crystal & symmetry & method & remark & result \\
\hline
Ta(110) on LaPO4(010) (monazite structure) & - & ML-r²SCAN+rVV10 with HSE06 band edges & - & n-SBH 2.89 eV \\
β-In0.5Ga1.5O3/β-Al0.75In0.5Ga0.75O3 on β-Al0.75In0.25GaO3(001) & - & an ML model of a dielectric-dependent hybrid + spin-orbit coupling & this method failed a lab check & valence band offset (β-In0.5Ga1.5O3 relative to β-Al0.75In0.5Ga0.75O3) 0.03 eV \\
ordered K0.75Na0.25PaP2 & R-3m & ML-r2SCAN & - & G 28.6 GPa \\
HoAu2Mg & Fm-3m & ML-r2SCAN & - & G 27.4 GPa \\
Nb3Al3Ga14 & I-42m & ML-r2SCAN & without LO-TO splitting & ω_max(Γ) 321 cm-1 \\
HfSe3(10-1)/InVO4(010) heterojunction & - & ML-r²SCAN+rVV10 with HSE06 band edges & - & valence band offset (HfSe3 relative to InVO4) 3.67 eV \\
cesium rhodium molybdenum oxide CsRhMo2O8 & P-3m1 & ML-r2SCAN & - & effective hole mass 3.21 m0 \\
As2SiO5 & Pnma & ML-r²SCAN, quasi-harmonic to first order & - & r²SCAN orientation-averaged coefficient of linear thermal expansion at 300 K 14.2 10⁻⁶/K \\